* amorphous Se<sub>0.4</sub>Sb<sub>0.24</sub>In<sub>0.2</sub>Ge<sub>0.16</sub>: ML-r2SCAN+rVV10 (remark: a learned potential made the glass) formation energy E<sub>f</sub> -0.21 eV per atom
* amorphous gallium boron aluminum magnesium oxynitride (Ga<sub>0.61</sub>B<sub>0.2</sub>Al<sub>0.12</sub>Mg<sub>0.07</sub>O<sub>0.779</sub>N<sub>0.457</sub>): ML-r2SCAN+rVV10 (remark: a learned potential made the glass) formation energy E<sub>f</sub> -1.69 eV per atom
* amorphous Al83Hf17 oxide: ML-r2SCAN+rVV10 (remark: a learned potential made the glass) formation energy E<sub>f</sub> -3.32 eV per atom
* amorphous Hf49Zr28Al23 oxide: ML-r2SCAN+rVV10 (remark: a learned potential made the glass) formation energy E<sub>f</sub> -3.60 eV per atom
* amorphous Y<sub>0.6</sub>Zr<sub>0.21</sub>Ta<sub>0.19</sub>O<sub>1.79</sub>: ML-r2SCAN+rVV10 (remark: a learned potential made the glass) formation energy E<sub>f</sub> -3.68 eV per atom
* amorphous Se<sub>0.92</sub>Zr<sub>0.08</sub>: ML-r2SCAN+rVV10 (remark: a learned potential made the glass) formation energy E<sub>f</sub> -0.09 eV per atom
* amorphous Al<sub>0.43</sub>B<sub>0.35</sub>Ni<sub>0.18</sub>Ta<sub>0.04</sub>: ML-r2SCAN (remark: a learned potential made the glass) formation energy E<sub>f</sub> -0.17 eV per atom
* amorphous zirconium lanthanum oxynitride (Zr<sub>0.8</sub>La<sub>0.2</sub>O<sub>1.478</sub>N<sub>0.281</sub>): ML-r2SCAN+rVV10 (remark: a learned potential made the glass) formation energy E<sub>f</sub> -3.34 eV per atom
* amorphous Si42Hf35Al23 oxide: ML-r2SCAN+rVV10 (remark: a learned potential made the glass) formation energy E<sub>f</sub> -3.25 eV per atom
* amorphous Te<sub>0.53</sub>S<sub>0.37</sub>As<sub>0.05</sub>Ge<sub>0.05</sub>: ML-r2SCAN+rVV10 (remark: a learned potential made the glass) formation energy E<sub>f</sub> 0.07 eV per atom
* amorphous Al<sub>0.69</sub>N<sub>0.25</sub>H<sub>0.06</sub> (2.569 g/cc): ML-r2SCAN+rVV10 (remark: a learned potential made the glass) formation energy E<sub>f</sub> -0.49 eV per atom
* amorphous Ca<sub>0.71</sub>Al<sub>0.21</sub>Si<sub>0.08</sub>: ML-r2SCAN (remark: a learned potential made the glass) formation energy E<sub>f</sub> -0.10 eV per atom
* amorphous Se<sub>0.64</sub>Te<sub>0.19</sub>Ga<sub>0.17</sub>: ML-r2SCAN+rVV10 (remark: a learned potential made the glass) formation energy E<sub>f</sub> -0.19 eV per atom
* amorphous Co93Zr7: ML-r2SCAN (remark: a learned potential made the glass) formation energy E<sub>f</sub> 0.05 eV per atom
* amorphous Bi47H36Y17 at 1.936 g/cm³: ML-r2SCAN+rVV10 (remark: a learned potential made the glass) formation energy E<sub>f</sub> -0.30 eV per atom
* amorphous Ti<sub>0.64</sub>Te<sub>0.18</sub>Ta<sub>0.13</sub>P<sub>0.05</sub>O<sub>2.09</sub>: ML-r2SCAN+rVV10 (remark: a learned potential made the glass) formation energy E<sub>f</sub> -2.82 eV per atom